# Values estimated by a neural network for possibly hypothetical materials

Task: estimate the ML-r²SCAN result for Sc3Mg3Pd2 [P-62m, no. 189].
Answer: estimated band gap 0.00 eV

Q: What does ML-r²SCAN give for In and Mo on each other's sites in In2Mo3O12 [Pbcn] (charge: 0)?
A: The energy to exchange two nearby atoms is 4.96 eV.

Q: What does an ML model of a dielectric-dependent hybrid with spin–orbit coupling give for the AgTaO3/BaSnO3 heterojunction on SrTiO3(001) (remark: this method failed a lab check)?
A: The electron barrier from the first layer into the second is -0.60 eV.

Task: estimate the ML-r2SCAN with HSE06 band edges result for the Li_i defect in yttrium vanadate (YVO4) [I41/amd, no. 141] (remark: further charges may be stable).
Answer: transition level above valence band (+1/0) 3.73 eV

Q: What does ML-r²SCAN give for a film of AlHf on HfO2, with 2 O/nm² at the interface (remark: a learned potential made the glass; this method failed a lab check)?
A: The effective work function is 3.62 eV.

Task: estimate the ML-r2SCAN+rVV10 result for Ba3BiN [P63/mmc, no. 194] (at 300 K).
Answer: isotopically pure lattice thermal conductivity 1.43 W/(m K)

Q: What does ML-r2SCAN+rVV10 give for a CuZn(110) coating on antifluorite-structured Na2O(111) (remark: this method failed a lab check)?
A: The work of separation is 0.50 J/m².

Task: estimate the ML-r2SCAN with HSE06's shift result for amorphous gallium-silicon-antimony-phosphorus (15 at.% Ga, 20 at.% Si, 18 at.% Sb and 47 at.% P) (remark: a learned potential made the glass; this method failed a lab check).
Answer: estimated Tauc gap 1.16 eV

Q: What does ML-r²SCAN give for Rh2GaMg [Pmn21]?
A: The formation energy is -0.67 eV per atom.

Q: What does ML-r²SCAN give for Y2NiNb4Sb3 [P-4m2, no. 115]?
A: The formation energy is -0.53 eV per atom.

Task: estimate the ML-RPBE result for the (01-12) surface plane of La2Rh [R-3m, no. 166].
Answer: adsorption energy of H by RPBE -0.54 eV

Q: What does ML-r2SCAN+rVV10 with HSE06 band edges give for a tetragonal MgF2(110)/hexagonal Si3N4(10-10) stack?
A: The valence offset (film less substrate) is -4.14 eV.

Task: estimate the ML-r²SCAN result for the (10-11) surface of Mn2Ni3SO8 [C2/m].
Answer: surface energy 1.16 J/m²

Q: What does ML-r2SCAN with HSE06 band edges give for the O_i defect in C16H15NOS [P1, no. 1] (remark: further charges may be stable)?
A: The transition level above valence band (0/-1) is 2.80 eV.

Task: estimate the ML model of a dielectric-dependent hybrid with spin–orbit coupling result for the β-Al1.5Ga0.5O3/β-Al0.25In0.25Ga1.5O3 heterojunction on β-Ga2O3(010) (remark: this method failed a lab check).
Answer: hole barrier from the first layer into the second -0.14 eV

Q: What does ML-r2SCAN+D3 give for amorphous silicon-arsenic-tellurium (24 at.% Si, 13 at.% As and 63 at.% Te) (remark: a learned potential made the glass)?
A: The estimated gap without tail states is 1.24 eV.

Task: estimate the ML model of a learned potential result for amorphous Mg14.4Si10.3Ta7.7Ti4.4O63.2.
Answer: density 4.19 g/cm³

Task: estimate the ML-HSE06 result for the Zr_Sc defect in BaSc2Sn3O10 [P21/m, no. 11] (remark: further charges may be stable).
Answer: transition level above valence band (+1/0) 4.18 eV

Q: What does ML-r2SCAN+rVV10 give for the neutral Va_Se defect in Mg2Al2Se5 [P-3m1, no. 164] (Se-rich)?
A: The formation energy is 2.68 eV.

Q: What does ML-r²SCAN give for a film of Sn3Ni on Al2O3 (remark: a learned potential made the glass; this method failed a lab check)?
A: The effective work function is 4.33 eV.

Task: estimate the ML-r²SCAN result for SrCuAuSi2 [F-43m].
Answer: resistivity at 300 K 15.0 μΩ cm

Q: What does ML-r2SCAN+rVV10 give for a CuZn(110) coating on delafossite-structured PdCoO2(01−11) (remark: this method failed a lab check)?
A: The work of separation is 2.18 J/m².

Q: What does ML-DD-r2SCANH with spin-orbit coupling give for SeInBiTe4 [P4322, no. 95]?
A: The estimated band gap is 0.71 eV.

Task: estimate the ML-r²SCAN result for a film of Re on HfO2 (remark: a learned potential made the glass).
Answer: unrelaxed work of separation 2.69 J/m²

Task: estimate the ML-r2SCAN+U+rVV10 result for Fe2ZrAt8 [C2/m, no. 12].
Answer: hole mass 3.6 m_e

Q: What does ML-r2SCAN with HSE06 band edges give for InGaAs2(110) with an YPd3 overlayer (remark: this method failed a lab check)?
A: The electron barrier is -0.04 eV.

Q: What does ML-r2SCAN+rVV10 with HSE06 band edges give for a Fe(110) coating on rock salt-structured LiF(001)?
A: The electron barrier is 5.75 eV.

Task: estimate the ML-r²SCAN result for In2BiSbO7 [C2221, no. 20].
Answer: electronic permittivity by r2SCAN 4.99

Q: What does ML-r²SCAN give for RbK2LaF6 [R3]?
A: The estimated band gap is 6.88 eV.

Q: What does ML-r²SCAN give for Ba2RuF8 [C2/m, no. 12]?
A: The formation energy is -3.20 eV per atom.

Q: What does ML-r²SCAN give for the (100) surface plane of NaUVO6 [P21/c, no. 14] (from the bulk band edges)?
A: The ionization potential is 6.84 eV.

Q: What does ML-r2SCAN+rVV10 give for C10H10F6N2PPd [P-1, no. 2]?
A: The mean electron effective mass is 7.9 electron masses.